Estimates, from a fitted model

Columns: ML-estimated energy of formation [eV atom⁻¹]; ML-estimated Debye temperature [kelvins]
LaAg3 (space group Pm-3m) is -0.20 179
Ag5Ga3 is -0.04 235
HfNiF5 is -3.2 333
ZnB2Cl8 is -1.2 175
CuSO2 is -0.9 301
GdBS3 is -1.5 305
Pd2TiIn is -0.57 238
Br22La3 is -1.1 118
GaVO4 is -2.3 514
MnZn3Sb8Se4S12 is -0.46 207
KYbCl4 is -2.5 185
Hf2Co is -0.35 210
Y3As is -0.9 273
Ir0.86Co0.14O2 is -0.9 427
Be2AlO3F is -3.4 930
Lu5Rh4 is -0.9 224
Rb2As2Se6 is -0.56 145
Nb2Rh is -0.26 311
cubic NaLiMoO4 (space group Fd-3m) is -2.2 433
Ge3Pt is -0.24 285
W2N is -0.18 405
orthorhombic Cr2SO6 (space group Ccce) is -1.9 552
Co2S3 is -0.53 454
GdO is -3.1 366
CuMg(CO3)2 is -1.8 576
BaSH6O7 is -1.6 300
Ir4Sm5 is -0.69 180
OsBi3 is 0.12 139
TmMn3Tl3F12 is -2.9 249
Gd0.04Sm0.96FeO3 is -2.8 480
HoBa3RhS6 (space group R-3c) is -1.9 254
Cs2RbScCl6 is -2.4 181